Properties predicted by machine learning for materials that may not exist.

With ML-r²SCAN, we obtain for Mo-B-Ni metallic glass (30 at.% B and 5 at.% Ni, balance Mo) (remark: a learned potential made the glass) a ΔE_form of 0.0 eV atom⁻¹.

With ML-r2SCAN+rVV10, we obtain for a-Ge-S-Sb (21 at.% S and 16 at.% Sb, balance Ge) (remark: a learned potential made the glass) a ΔE_form of 0.0 eV atom⁻¹.

Calculations on amorphous Zr55Nb21Ta15Si9 oxynitride with 50% N with ML-r2SCAN+rVV10 (remark: a learned potential made the glass) yield a ΔE_form of -2.4 eV atom⁻¹.

Calculations on Co-B-Ta metallic glass (13 at.% B and 4 at.% Ta, balance Co) with ML-r²SCAN (remark: a learned potential made the glass) yield a ΔE_form of 0.1 eV atom⁻¹.

Calculations on a-Ni₉H (3.367 g/cm3) with ML-r2SCAN+rVV10 (remark: a learned potential made the glass) yield a ΔE_form of 0.4 eV atom⁻¹.

With ML-r2SCAN+rVV10, we obtain for amorphous Sb54Ge11Se35 (remark: a learned potential made the glass) a ΔE_form of 0.0 eV atom⁻¹.

Calculations on a-Te-Sb-Si (29 at.% Sb and 15 at.% Si, balance Te) with ML-r2SCAN+rVV10 (remark: a learned potential made the glass) yield a ΔE_form of 0.0 eV atom⁻¹.

With ML-r2SCAN+rVV10, we obtain for a-Ag-Se-S (30 at.% Se and 28 at.% S, balance Ag) (remark: a learned potential made the glass) a ΔE_form of 0.0 eV atom⁻¹.

With ML-r²SCAN, we obtain for Ti-Ni-Si metallic glass (29 at.% Ni and 25 at.% Si, balance Ti) (remark: a learned potential made the glass) a ΔE_form of -0.5 eV atom⁻¹.

With ML-r2SCAN+rVV10, we obtain for amorphous silicon barium titanium oxide (Si₀.₆₅Ba₀.₂₄Ti₀.₁₁O₁.₇₆) (remark: a learned potential made the glass) a ΔE_form of -3.1 eV atom⁻¹.

With ML-r2SCAN+rVV10, we obtain for Hf-Cu metallic glass (36 at.% Cu, balance Hf, 2.572 g/cm3) (remark: a learned potential made the glass) a ΔE_form of 0.1 eV atom⁻¹.

Calculations on a-Se-Te-Ge (10 at.% Te and 6 at.% Ge, balance Se) with ML-r2SCAN+rVV10 (remark: a learned potential made the glass) yield a ΔE_form of 0.0 eV atom⁻¹.

With ML-r2SCAN+rVV10, we obtain for amorphous Sb23Ge14Hf13Te50 (remark: a learned potential made the glass) a ΔE_form of -0.2 eV atom⁻¹.

Calculations on Ti-P-Co-B metallic glass (12 at.% P, 8 at.% Co and 8 at.% B, balance Ti) with ML-r²SCAN (remark: a learned potential made the glass) yield a ΔE_form of -0.4 eV atom⁻¹.

Calculations on a-HfO₂-ZrO₂-SiO₂ (molar ratio 62:19:19) with ML-r2SCAN+rVV10 (remark: a learned potential made the glass) yield a ΔE_form of -3.6 eV atom⁻¹.

Calculations on a-Y-Si-O (cation ratio Y:Si = 95:5) with ML-r2SCAN+rVV10 (remark: a learned potential made the glass) yield a ΔE_form of -3.8 eV atom⁻¹.